Surrogate-model predictions

Calculations on a rhombohedral cadmium chloride (0001)/orthorhombic Ca3AsN(110) junction with estimated r²SCAN+rVV10 yield a separation work of 0.56 J/m².
With estimated r²SCAN+rVV10, we obtain for a cubic niobium-tin(110)/B2 ErMg(110) junction a separation work of 3.08 J/m².
Calculations on Pmmn Cu3Sn(100) on Fm-3m Ca(110) with estimated r²SCAN+rVV10 yield a separation work of 1.95 J/m².
With estimated r²SCAN+rVV10, we obtain for a tetragonal cadmium tin phosphide (100)/zinc-blende beryllium telluride (110) junction a separation work of 0.51 J/m².